Rough figures, taken from calculations and perturbed at random.

For substitutional Ga on Si site 8 (7 Ti and 2 Si neighbors) in the film of the amorphous Ti₀.₅₀Si₀.₅₀/Si contact (sample 15), the approximate r2SCAN (Ansatz, on VASP's structure, k points: 4) segregation energy from the bulk is -0.47 eV.
Within approximate r2SCAN+rVV10 with HSE06 band edges, the valence offset (film less substrate) for P63mc MgTe(10-10) on F-43m BP(110) comes to -0.47 eV.
[approximate r2SCAN+rVV10 with HSE06 band edges] The hole barrier from the lower sheet into the upper for MoSe₂/In2Se3-oct bilayer (remark: this method failed a lab check: barrier for holes) is -0.98 eV.
As for the GeₓSi₁₋ₓO₂ (x = 0.6)/GaN insulator-semiconductor interface (remark: a learned potential made the glass; this method failed a lab check: barrier for electrons), the electron barrier with approximate r2SCAN with hybrid band edges comes out at about 1.81 eV.
For GaS/GaTe bilayer, the electron barrier from the lower sheet into the upper expected from approximate r2SCAN+rVV10 with HSE06 band edges is 0.1 eV.
Density functional theory with approximate DFT-HSE06 puts the binding energy (positive if they attract) (B_Si(+1) + Ti_Hf(+1) → B_Si–Ti_Hf(+2)) for the boron-titanium pair (BSi–TiHf) in zircon-type HfSiO₄ (remark: the host may rearrange around B_Si–Ti_Hf(+2)) at 0.09 eV.
